# A fitted model's guesses for possibly hypothetical materials (not first-principles results)

[an ML model of a dielectric-dependent hybrid + spin-orbit coupling] interface of Sr0.5Pb0.5Hf0.25Ti0.75O3 with PbTiO3 on SrZr0.25Ti0.75O3(001) (remark: this method failed a lab check): conduction band discontinuity ΔE_c (positive if higher in PbTiO3) = -0.12 eV